Surrogate-model predictions

{"formula": "O2 Zr1", "sg": "No. 14", "case": "interstitial Zn diffusion, monoclinic, doubly positive", "xc": "surrogate HSE06", "migration barrier [eV]": 2.22}
{"formula": "N4 Si3", "sg": "No. 176", "case": "interstitial As diffusion, β-phase, triply positive", "xc": "estimated r2SCAN", "migration barrier [eV]": 0.36}
{"formula": "Ni1 Si1", "sg": "No. 62", "case": "In–vacancy pair moving on the Si sublattice, orthorhombic", "xc": "estimated r2SCAN", "migration barrier [eV]": 1.89}
{"formula": "ZnO", "sg": "P63mc", "case": "Cr migration by the interstitial mechanism, wurtzite, charge 0", "xc": "ML-estimated r2SCAN", "migration barrier [eV]": 0.81}
{"formula": "C1 Si1", "sg": "No. 186", "case": "interstitial In diffusion, 4H, singly positive", "xc": "ML-predicted HSE06", "migration barrier [eV]": 1.76}
{"formula": "O2 Sn1", "sg": "No. 136", "case": "interstitial N diffusion, rutile, singly negative", "xc": "ML-predicted r2SCAN", "migration barrier [eV]": 1.32}
{"formula": "Al5 O12 Y3", "sg": "No. 230", "case": "interstitial Br diffusion, garnet, singly negative", "xc": "ML-r2SCAN", "migration barrier [eV]": 0.97}
{"formula": "Ga1 N1", "case": "interstitial Fe diffusion, triply positive", "xc": "ML-r2SCAN", "migration barrier [eV]": 1.55}
{"formula": "Hf1 O2", "sg": "No. 14", "case": "interstitial Lu diffusion, monoclinic, singly positive", "xc": "ML-predicted r2SCAN", "migration barrier [eV]": 2.35}
{"formula": "Mg1 O1", "case": "interstitial Nb diffusion, net charge +5", "xc": "estimated HSE06", "migration barrier [eV]": 3.59}
{"formula": "Te1 Zn1", "case": "interstitial Sn diffusion, doubly positive", "xc": "estimated r2SCAN", "migration barrier [eV]": 0.93}
{"formula": "Al2 O3", "sg": "No. 12", "case": "Nb–vacancy pair moving on the Al sublattice, θ-phase, singly negative", "xc": "estimated r2SCAN", "migration barrier [eV]": 3.01}
{"formula": "In1 P1", "case": "interstitial Cr diffusion, net charge 0", "xc": "ML-r2SCAN", "migration barrier [eV]": 0.78}